Estimated by a model fitted to DFT

Mo(110) on NiSi(111) (MnP structure) by estimated r2SCAN+rVV10 (remark: this method has passed no lab check, and failed one on pairs that react) → ideal work of separation (W_sep) 4.26 J m-2
film of LaMg3(111) [Fm-3m] on Ag(111) [Fm-3m] by estimated r2SCAN+rVV10 → separation work 1.87 J m-2
Cmcm Sr3Sn2O7(100) on I4mm BaSrTi2O6(110) [perovskite (100)] by estimated r2SCAN+rVV10 → separation work 2.98 J m-2
film of Ni(100) [Fm-3m] on Co2B(110) [I4/mcm] by estimated r2SCAN+rVV10 → separation work 4.04 J m-2